We used a machine-learned model to estimate what the named method would give for every value below; these are not calculations or measurements. Some random noise has been added.

For the bulk-to-interface transfer energy (dopant energy at the best interface site minus that in the semiconductor) of Ni2Si on Ge (111) with substitutional P at the interface (remark: an idealized interface), ML-estimated r2SCAN yields -0.9 eV.
Next is an interface between WGe2 and Si (001) containing substitutional P on the Si site (remark: an idealized interface), where ML-estimated r2SCAN puts the segregation energy (energy change on moving the dopant from inside the semiconductor to its most stable interface site) at -0.93 eV.
Method: ML-estimated r2SCAN; property: bulk-to-interface transfer energy (dopant energy at the best interface site minus that in the semiconductor); structure: the Ag_i defect located at the Si (111)/Lu boundary (remark: an idealized interface); value: about -2.80 eV.
In the case of the Zn_i defect at the buried interface of VGe2-covered Si (111) (remark: an idealized interface), the interfacial segregation energy from ML-estimated r2SCAN is -2.4 eV.
The interfacial segregation energy (energy at the preferred interface site, taking the semiconductor interior as zero) for the Pd interstitial at the interface of Si (111) with an overlayer of Au (fcc) (remark: an idealized interface), according to ML-estimated r2SCAN, is -1.45 eV.
This section concerns the Hf5Si3 (Mn5Si3 type)/Ge (110) heterointerface hosting a substitutional P atom (remark: an idealized interface), whose segregation energy (negative when the best interface site is more stable than a site inside the semiconductor) in ML-estimated r2SCAN is about -2.3 eV.
For one Ti atom in an interstitial position located at the Si (001)/LaB6 boundary (remark: an idealized interface), the bulk-to-interface segregation energy expected from ML-estimated r2SCAN is -1.4 eV.
System: a single B atom replacing Si at the junction of NbAu2 and Si (111) (remark: an idealized interface); functional: ML-estimated r2SCAN; bulk-to-interface segregation energy: -0.8 eV.
At the ML-estimated r2SCAN level, the dopant segregation energy (positive if the dopant prefers the semiconductor interior to every interface site) for Ga on the Si sublattice where Eu (bcc) meets Si (001) (remark: an idealized interface) is -1.2 eV.
For an extra Zn atom between lattice sites at an interface site in the CoSi/SiGe (001) stack (remark: an idealized interface), the energy of segregation (dopant at the optimal interface site minus dopant in the semiconductor) at the ML-estimated r2SCAN level of theory is -2.3 eV.
The ML-estimated r2SCAN data give the segregation energy (best interface site versus semiconductor bulk, negative values favour pile-up) for an interface between ZrPt3 and Ge (110) containing the Ni_i defect (remark: an idealized interface) as -1.5 eV.
The entry for an interstitial Zn atom at the buried interface of a-Y2O3-covered SiGe (001) (remark: an idealized interface; a learned potential made the glass) records the ML-estimated r2SCAN interface segregation energy (lowest-energy interface site minus semiconductor bulk site) as about -1.8 eV.
We report the ML-estimated r2SCAN solute segregation energy (energy with the dopant at its preferred interface site less that with it in the semiconductor) for the N-on-Ge substitution at the interface of Ge (110) with an overlayer of Hf5Si3 (remark: an idealized interface) as -4.9 eV.
For Be occupying one Si site at the interface that Si (110) forms with ZrSi (FeB type) (remark: an idealized interface), the segregation energy (best interface site versus semiconductor bulk, negative values favour pile-up) at the ML-estimated r2SCAN level of theory is -2.3 eV.
The solute segregation energy (energy with the dopant at its preferred interface site less that with it in the semiconductor) that ML-estimated r2SCAN assigns to the Ag3Sn (relaxed from COD 9011118)/Si (001) heterointerface hosting a single Au interstitial (remark: an idealized interface) is -2.53 eV.
Method: ML-estimated r2SCAN; property: interfacial dopant segregation energy; structure: an interstitial Fe atom sitting between the Cu (fcc) film and the Si (111) surface (remark: an idealized interface); value: about -2.1 eV.
Question: For the Zr interstitial at the junction of a-Al0.6Nd0.4O1.5 and Si (001) (remark: an idealized interface; a learned potential made the glass), what is the best-site segregation energy in ML-estimated r2SCAN? Answer: -0.5 eV.
